Q: What does ML-r²SCAN+rVV10 give for P-3m1 HfSe2(0001) on I-42m Cu2CdGeSe4(001) (remark: this method failed a lab check)?
A: The work of separation is 0.4 J/m².

Q: What does ML-r²SCAN+rVV10 give for a film of Fd$\bar{3}$m C (100) on Fm$\bar{3}$m PbTe (100) (remark: this method failed a lab check)?
A: The work of separation is 1.4 J/m².

Task: estimate the ML-r²SCAN+rVV10 result for a film of P$\bar{3}$m1 Sc$_2$C (0001) on Pm$\bar{3}$m ZrRh$_3$ (111) (remark: this method failed a lab check).
Answer: work of separation 3.9 J/m²

Task: estimate the ML-r²SCAN+rVV10 result for P3121 Te(10-10) on Fd-3m Si(111), fit 2 (remark: this method failed a lab check).
Answer: work of separation 1.6 J/m²

Task: estimate the ML-r²SCAN+rVV10 result for a film of P6$_3$/mmc BN (0001) on Pbcn CaNb$_2$O$_6$ (010) (remark: this method failed a lab check).
Answer: work of separation 0.4 J/m²

Q: What does ML-r²SCAN+rVV10 give for a film of P6$_3$/mmc SrCuAs (10$\bar{1}$0) on Fm$\bar{3}$m ZrN (100) (remark: this method failed a lab check)?
A: The work of separation is 1.2 J/m².

Task: estimate the ML-r²SCAN+rVV10 result for a film of R$\bar{3}$m Sr$_2$NI (0001) on Pm$\bar{3}$m BaSnO$_3$ (110) (remark: this method failed a lab check).
Answer: work of separation 0.4 J/m²

Task: estimate the ML-r²SCAN+rVV10 result for a film of F$\bar{4}$3m BAs (111)B on Cm ScAl$_3$N$_4$ (010) [wurtzite (11-20)] (remark: this method failed a lab check).
Answer: work of separation 2.3 J/m²